## SrHf0.5Ge0.5O3/BiAlO3 on KSbO3(001)
an ML model of a dielectric-dependent hybrid + spin-orbit coupling results
remark: this method failed a lab check
conduction band offset (BiAlO₃ relative to SrHf₀.₅Ge₀.₅O₃): -2.96 eV

## Ca₂Fe₃GeSi₂N₈ (space group P1)
ML-r2SCAN results
G-modulus: 70 GPa

## Ra₄OCl₆ (space group P4/nmm)
ML-r2SCAN+rVV10 results
compression modulus: 33.1 GPa

## TaFePt₂ (space group Pm)
ML-r2SCAN, quasi-harmonic to first order results
direction-averaged linear expansion coefficient αL(300 K) computed with the r2SCAN functional: 8.4 ppm/°C

## Sc5Se8 (space group P-62m)
ML-r2SCAN+rVV10 results
G-modulus: 21.2 GPa

## CaCO₃ (space group P2₁/m)
ML-HSE06 results
ε∞: 2.62

## LaNiIrAl₅ (space group Imm2)
ML-r2SCAN results
E_form: -0.74 eV atom⁻¹

## Al₄Te₃S (space group P6₃mc)
ML-r2SCAN results
G-modulus: 13.1 GPa

## (100)-oriented Sc₂SbS₅ surface (space group Pbam)
ML-r2SCAN results
workfunction: 5.79 eV

## (102)-oriented PbGe₂O₆ surface (space group P2₁2₁2)
ML-r2SCAN results
surface energy γ: 1.17 J/m²

## Ba₀.₅Sr₀.₅Ti₀.₅Ge₀.₅O₃/SrSnO₃ heterojunction grown on La₀.₅Y₀.₅ScO₃(001)
an ML model of a dielectric-dependent hybrid + spin-orbit coupling results
remark: this method failed a lab check
valence band offset (Ba₀.₅Sr₀.₅Ti₀.₅Ge₀.₅O₃ relative to SrSnO₃): 0.88 eV

## Li₇AsF₄ (space group P4₂/nmc)
ML-r2SCAN results
mh*: 0.98 mₑ

## ScVO4 (space group Cmcm), (011) surface, from the bulk band edges
ML-r2SCAN results
ionisation energy: 8.48 eV

## K₀.₅Na₀.₅Ta₀.₅Sb₀.₅O₃/YₓBi₁₋ₓScO₃ (x = 0.5) heterojunction grown on Ba₀.₅Pb₀.₅Zr₀.₅Sn₀.₅O₃(001)
an ML model of a dielectric-dependent hybrid + spin-orbit coupling results
remark: this method failed a lab check
valence band offset (K₀.₅Na₀.₅Ta₀.₅Sb₀.₅O₃ relative to Y₀.₅Bi₀.₅ScO₃): -0.92 eV

## CuAu₂F₈ (space group P2₁/c), temperature: 300 K
ML-r2SCAN results
isotopically pure lattice thermal conductivity: 1.50 W/mK

## In₇B₂Mo₁₀ (space group Cm)
ML-HSE06 results
estimated band gap Eg: 0.00 eV

## Ge₂H₄IN₃ (space group Pmc2₁)
ML-r2SCAN+rVV10 results
compression modulus: 21.1 GPa

## Rb3VBe2F8 (space group P-3m1)
ML-r2SCAN results
conduction-band effective mass: 12.3 mₑ

## Sc₆GeAs₃P₂ (space group Pmm2)
ML-r2SCAN results
compression modulus: 93 GPa

## CaSc2O2 (space group P21)
ML-r2SCAN results
estimated band gap Eg: 0.00 eV

## FeRh2IrO8 (space group Cmmm), (010) surface
ML-r2SCAN results
workfunction: 6.65 eV

## SrMn₃(P₂O₇)₂ (space group C2)
ML-HSE06 results
ε∞: 2.79

## CdS2 (space group Pa-3), Li on S's site, in the growth that favours it most
ML-r2SCAN with HSE06 band edges results
remark: further charges may be stable
defect formation energy with EF halfway between the VBM and CBM: 1.19 eV

## amorphous 73.4SnO₂–13In₂O₃–13.6ZnO (mol%)
ML-r2SCAN results
remark: a learned potential made the glass
zero-frequency dielectric constant: 15.0